Wherever a method is named below, the value is a machine-learned estimate of what it would give, not a calculation or measurement. Some random noise has been added.

The work of separation after relaxation for the Os(0001)-on-GeO₂(110) (rutile type) interface carrying 7.0 atoms/nm² of fluorine (remark: this method failed a lab check: a work of adhesion's change between two substrates), according to surrogate r²SCAN+rVV10, is 1.6 J m⁻².
Property: interfacial work of separation (both surfaces relaxed, impurity retained by the one that binds it more strongly); system: the Ag(111)-on-W5Si3-type Mo₅Si₃(101) interface carrying sulfur at 5.8 atoms per nm² (remark: this method has passed no lab check, and failed one on pairs that react); surrogate r²SCAN+rVV10 value: 1.0 J m⁻².
In the surrogate hybrid DFT (HSE06) description of Cu at the Ge position neighboring the Mn interstitial in zinc blende SiGe (F-43m, cubic, modeled as an ordered alloy), the binding energy of the complex for neutral pair from neutral constituents (positive if bound) is 1.8 eV.
Method: surrogate hybrid DFT (HSE06); property: binding energy (positive if they attract) (between neutral defects); structure: Cl in an interstitial position neighboring S at a substitutional site (Cl_i–S_Si) in elemental silicon-I; value: 1.9 eV.
